Surrogate-model predictions

surrogate r²SCAN+rVV10 gives Pnnm chromium tetraboride (101) covered by I41md niobium arsenide (001) an interface separation energy of 4.3 J/m2.

surrogate r²SCAN+rVV10 gives Pnma lanthanum indate (001) covered by Pm-3m ruthenium aluminide (110) (remark: this method failed a lab check: work of separation) an interface separation energy of 2.2 J/m2.

surrogate r²SCAN+rVV10 predicts that P4/nmm zirconium silicon selenide (001) covered by Pm-3m TiRu(110) has an interface separation energy of 2 J/m2.

surrogate r²SCAN+rVV10 gives Pnma nickel germanide (001) covered by Fm-3m nickel(111) an interface separation energy of 3.3 J/m2.

surrogate r²SCAN+rVV10 gives P-6m2 tungsten carbide (10-11) covered by P4/mbm Hf3Ge2(100) an interface separation energy of 4.2 J/m2.

surrogate r²SCAN+rVV10 gives P-4m2 InGaAs2(100) [zincblende (110)] covered by P4/mmm TiAlN2(110) [rock salt (100)] (remark: this method failed a lab check: work of separation) an interface separation energy of 0.9 J/m2.

surrogate r²SCAN+rVV10 predicts that Pm-3m ScPd3(111) on Pm-3m Pd3Sn(100) has an interface separation energy of 3.4 J/m2.

surrogate r²SCAN+rVV10 gives Im-3m W(100) on Pm-3m MgPd(100) an interface separation energy of 5.1 J/m2.

surrogate r²SCAN+rVV10 predicts that C2/m indium disilicate (010) covered by Pm-3m LuPd(110) (remark: this method failed a lab check: work of separation) has an interface separation energy of 3.2 J/m2.

surrogate r²SCAN+rVV10 predicts that I-4 zinc aluminum telluride (100) covered by Pnma barium cerate (010) has an interface separation energy of 0.5 J/m2.

surrogate r²SCAN+rVV10 predicts that F-43m zinc sulfide (100) covered by I4/mmm titanium trialuminide (001) (remark: this method failed a lab check: work of separation) has an interface separation energy of 2.1 J/m2.

surrogate r²SCAN+rVV10 predicts that P63/mmc rhenium(10-10) covered by P6422 tantalum disilicide (10-11) has an interface separation energy of 5.1 J/m2.